Estimates from a network trained on simulations for real and hypothetical materials (not simulated directly):

Q: What does ML-r²SCAN+U give for CrMn₂O₄ [No. 15] (remark: without LO-TO splitting)?
A: The ω_max(Γ) is 652 cm-1.

Task: estimate the ML-r²SCAN+rVV10 result for ReAg₂Cl₆ [No. 148] (remark: without LO-TO splitting).
Answer: ω_max(Γ) 346 cm-1

Q: What does ML-r²SCAN+rVV10 give for SrTeSe2 [Pmn21] (remark: without LO-TO splitting)?
A: The ω_max(Γ) is 204 cm-1.

Q: What does ML-r²SCAN give for Tc₄Ca₃SrH₃₆ [No. 63] (remark: without LO-TO splitting)?
A: The ω_max(Γ) is 2160 cm-1.

Q: What does ML-r²SCAN+U give for MoMgPb₂O₆ [No. 2] (remark: without LO-TO splitting)?
A: The ω_max(Γ) is 843 cm-1.

Task: estimate the ML-r²SCAN result for RuZnSr₂O₆ [No. 14] (remark: without LO-TO splitting).
Answer: ω_max(Γ) 728 cm-1

Q: What does ML-r²SCAN give for Zr2AlIn4Pd3 [I-43d] (remark: without LO-TO splitting)?
A: The ω_max(Γ) is 267 cm-1.

Q: What does ML-r²SCAN give for BaAlGeH [P4/nmm] (remark: without LO-TO splitting)?
A: The ω_max(Γ) is 967 cm-1.

Task: estimate the ML-r²SCAN result for Na₃OS [No. 221] (remark: without LO-TO splitting).
Answer: ω_max(Γ) 449 cm-1

Q: What does ML-r²SCAN give for ordered Mg₀.₂₅Zn₀.₇₅Se [No. 116] (remark: without LO-TO splitting)?
A: The ω_max(Γ) is 311 cm-1.

Q: What does ML-r²SCAN give for GaO₂H [No. 160] (remark: without LO-TO splitting)?
A: The ω_max(Γ) is 2852 cm-1.

Q: What does ML-r²SCAN+rVV10 give for TeI₂ [No. 136] (remark: without LO-TO splitting)?
A: The ω_max(Γ) is 159 cm-1.

Q: What does ML-r²SCAN give for RuSnZnO₆ [No. 163] (remark: without LO-TO splitting)?
A: The ω_max(Γ) is 698 cm-1.

Q: What does ML-r²SCAN+rVV10 give for Zn₇CaO₈ [No. 156] (remark: without LO-TO splitting)?
A: The ω_max(Γ) is 572 cm-1.

Task: estimate the ML-r²SCAN+rVV10 result for Ru₂NbHfS₈ [No. 12] (remark: without LO-TO splitting).
Answer: ω_max(Γ) 408 cm-1

Q: What does ML-r²SCAN give for Zr₆In₃N₄ [No. 194] (remark: without LO-TO splitting)?
A: The ω_max(Γ) is 532 cm-1.